Rough figures, taken from calculations and perturbed at random.

Based on approximate DFT-r2SCAN, the segregation energy from bulk In0.5Al0.5P for Ge substituting for Al, Ga or In at the In0.5Al0.5P/In0.5Ga0.5P(001) interface (1.55 × 10¹⁴ atoms per square centimeter) is estimated at about -0.03 eV.
Result for the interface of AlN grown on (0001) GaN, approximate DFT-HSE06 level, VBO (AlN relative to GaN): -0.32 eV.
Here the ΔE_seg (bulk reference) for P in a void of the film (site 1, with 4 Ti, 2 Ge and 1 Si as neighbours) at a contact of amorphous Ti0.62(Si,Ge)0.38 on Si0.5Ge0.5, sample 4 is given by approximate r2SCAN (VASP, relaxed, k points: 4) as -1.3 eV.
[approximate r2SCAN+rVV10 with HSE06 band edges] The CBO (ZrSe2 relative to In2Se3-tet) for ZrSe2/In2Se3-tet bilayer is -0.91 eV.
The short answer is that the approximate DFT-HSE06 (−1/−2) thermodynamic transition level above the valence band edge for the tungsten–oxygen complex (W_{Hf}–O_{i}) in ZrHfO4 (Pc, ordered alloy phase) is about 4.00 eV.
In the case of Cl on Se's site next to Re on W's site in 2H-WSe2 (P63/mmc), the (+1/0) thermodynamic transition level below the conduction band edge from approximate DFT-HSE06 is about 0.8 eV.
What does approximate DFT-HSE06 give for the energy of the highest-lying transition state in which the impurity atom moves of vacancy-mediated chlorine diffusion on the oxygen sublattice in β-Ga2O3 (singly positive)? about 3.46 eV.
The per-defect segregation energy for the Σ13(134) Ir grain boundary co-doped with C in interstitial position 3, F on the open Ir site and N on the tight Ir site, according to approximate r2SCAN (Ansatz, on a learned potential's structure, grain ang: 11.5, mesh ang: 24), is -1.88 eV.
For a Σ19(116) tungsten grain boundary containing an interstitial boron impurity at site 2, we find the approximate r2SCAN (Ansatz, on a learned potential's structure, mesh ang: 45) per-defect segregation energy to be about -3.77 eV.
Based on approximate DFT-HSE06, the segregation energy from bulk In0.25Ga0.75As for the Fe-on-Ga or Fe-on-In substitutional defect at the interface of In0.25Ga0.75As on (001) GaAs (1.56 × 10¹⁴ atoms per square centimeter) is estimated at about -0.1 eV.
